# Estimates from a network trained on simulations (not simulated directly)

Crystal; Method; Remark; Energy of formation ΔEf [eV per atom]
melt-quenched amorphous Si0.73N0.27 (2.255 g/cm3); ML-r2SCAN+rVV10; a learned potential made the glass; -0.25
melt-quenched amorphous La7Se66Zr27; ML-r2SCAN+rVV10; a learned potential made the glass; -1.38
amorphous Ni52Si31Nb17; ML-r2SCAN; a learned potential made the glass; -0.42
amorphous Al9Ti18Te42S31; ML-r2SCAN+rVV10; a learned potential made the glass; -0.65
melt-quenched amorphous Ta0.71Ge0.29O2.355; ML-r2SCAN+rVV10; a learned potential made the glass; -2.68
melt-quenched amorphous Hf0.41Al0.36Si0.16Zr0.07O1.82; ML-r2SCAN+rVV10; a learned potential made the glass; -3.42
a-Ca29Cr61Mg10; ML-r2SCAN; a learned potential made the glass; 0.38
amorphous C44Si19B16N21 at 3.048 g/cm³; ML-r2SCAN+rVV10; a learned potential made the glass; -0.06
amorphous Si64Cu30Al6 oxynitride with 7% N; ML-r2SCAN+rVV10; a learned potential made the glass; -2.47
melt-quenched amorphous Ge–C–N–H (16 at.% Ge, 53 at.% C, 14 at.% N and 17 at.% H, 2.598 g/cm3); ML-r2SCAN+rVV10; a learned potential made the glass; 0.15
melt-quenched amorphous Mg0.84Zr0.16OxNy (N/(N+O) = 0.25); ML-r2SCAN+rVV10; a learned potential made the glass; -2.45
melt-quenched amorphous In0.5Ga0.36Si0.14O1.57; ML-r2SCAN+rVV10; a learned potential made the glass; -2.04